| Crystal | Symmetry | Case | Method | Remark | Result |
|---|---|---|---|---|---|
| monoclinic LiBe₂AlGe₄O₈Cl₈ | Cc | - | ML-r²SCAN | - | shear modulus 10.7 GPa |
| trigonal ScIn | P3̄ | (0001) facet | ML-GGA-PBEsol | - | surface energy 1.14 J/m² |
| tetragonal BeGeP₂ | P4̄m2 | temperature: 300 | ML-r²SCAN | - | mean lattice thermal conductivity with one isotope of each element at 300 K by the Boltzmann equation in r2SCAN 106 W/(m K) |
| crystalline Ta₃AlN₄ deposited on SiO₂ | - | - | ML-r²SCAN | a learned potential made the glass | unrelaxed work of separation 1.19 J/m² |
| cubic ScB₁₂(111)/tetragonal InGaAs₂(100) [zincblende (110)], coincidence cell 2 | - | - | ML-r²SCAN+rVV10 | this method failed a lab check | work of separation 1.95 J/m² |
| amorphous Ag34Te58Si8 | - | - | ML-r²SCAN+rVV10 | a learned potential made the glass | formation energy 0.01 eV/atom |
| monoclinic Ca₅Zr₄TiO₁₅ | Cm | Al-on-Ti substitution, growth conditions most conducive to defect formation | ML-r²SCAN with HSE06 band edges | further charges may be stable | formation energy with Fermi level in mid gap 0.19 eV |
| tetragonal Gd₄PbSb₂ | I4̄2d | (100) facet | ML-r²SCAN+rVV10 | - | work function 3.59 eV |
| ScY2As3 | P-3m1 | - | ML-r²SCAN+rVV10 | - | plasma frequency 2.07 eV |
| monoclinic KInI₄ | P2₁/c | (110) facet | ML-r²SCAN+rVV10 | - | surface energy 0.13 J/m² |
| tetragonal RbPuGa₄O₉ | P4̄ | - | ML-HSE | - | predicted band gap 3.05 eV |
| amorphous Hf41As29Se30 | - | - | ML-r²SCAN+rVV10 | a learned potential made the glass | formation energy -1.05 eV/atom |
| Mo3Bi | P4/nmm | - | ML-r²SCAN+rVV10 | - | plasma frequency 4.42 eV |
| ML Bi₂Te₃ supported on Zn(0001) | - | - | ML-r²SCAN+rVV10 | - | unrelaxed work of separation 0.45 J/m² |
| Si2Ta2Mo3N8 | Cmcm | (102) surface | ML-r²SCAN | - | work function 4.38 eV |
| a-SiMgOxNy (Si:Mg = 75:25, O:N = 68:32) | - | - | ML-HSE | a learned potential made the glass | predicted gap with tail states 4.43 eV |
| Ca2(CN2)Cl2 | C2/m | - | ML-HSE | - | electronic permittivity 3.03 |
| C6H12N2Zn4 | C2/m | - | ML-r²SCAN+rVV10 | - | hole mass 1.91 m_e |
| RuAl/AlGaSb₂(110) interface | - | - | ML-r²SCAN | - | interface energy 0.75 J/m² |
| monoclinic LaScSn₂O₇ | P2₁ | - | ML-HSE | - | predicted band gap 4.41 eV |
| Os(0001) on YAlO3(001) (orthorhombic perovskite structure) | - | - | ML-r²SCAN+rVV10 | this method failed a lab check | work of separation 1.71 J/m² |
| cubic BaTe(100)/tetragonal AgGaS₂(101) | - | - | ML-r²SCAN+rVV10 | this method failed a lab check | work of separation 0.56 J/m² |
| a-SiO₂/a-HfO₂ interface with Cs–C oxide interlayer (cation ratio 75:25) | - | - | ML-r²SCAN | a learned potential made the glass; this method failed a lab check; the HfO2 is largely crystalline | threshold shift -1.973 V |
| monoclinic ZrSnS₃ | P2₁/c | (100) facet | ML-r²SCAN+rVV10 | - | ionization potential 5.33 eV |